Rough figures, taken from calculations and perturbed at random

## hexagonal WSe2 (tungsten selenide) (space group #194), interstitial nitrogen diffusion, bulk 2H, neutral charge state, unpaired electrons: 1
approximate r2SCAN results
ΔE_m for migration in the (0 0 1) plane: 2.18 eV

## trigonal La2O3 (lanthanum oxide) (space group #164), interstitial sodium diffusion, hexagonal, 1+ charge state
approximate r2SCAN results
ΔE_m for migration in the (0 0 1) plane: 1.46 eV